crystal & symmetry & functional & resistivity times mean free path along worst axis [×10⁻¹⁶ Ω m²] \\
\hline
Zr$_{3}$Np$_{3}$Te$_{8}$PS$_{9}$ & P2 & ML-r2SCAN+rVV10 & 804 \\
CaGa$_{4}$ & I4/mmm & ML-r²SCAN & 61 \\
Cr$_{2}$Ni$_{5}$Rh$_{5}$ & C2/m & ML-r²SCAN & 11 \\
La4SiPTe2 & P2/m & ML-r2SCAN+rVV10 & 37 \\
SrTaP2 & Cmcm & ML-r²SCAN & 99 \\
Mg$_{5}$TaIn$_{4}$ & P4/mmm & ML-r²SCAN & 29 \\
Nb14SnCu & Cmmm & ML-r²SCAN & 14 \\
Zr$_{3}$Ir$_{4}$P$_{4}$ & Immm & ML-r²SCAN & 39 \\
Ba$_{8}$PtAgAu$_{2}$ & P2/m & ML-r²SCAN & 48 \\
Sr$_{2}$Fe$_{2}$Cu & C2/c & ML-r²SCAN & 65 \\
Mg$_{2}$Rh & Pnma & ML-r²SCAN & 20 \\
Ba$_{3}$CaZn$_{2}$ & P4/mmm & ML-r²SCAN & 35 \\
CoPd & Pnma & ML-r²SCAN & 12 \\
SnGa$_{2}$Al & Cmcm & ML-r²SCAN & 13 \\
ScCo$_{6}$Ga$_{5}$ & Cmmm & ML-r²SCAN & 40 \\
Fe8CO4N3 & R-3m & ML-r²SCAN & 52 \\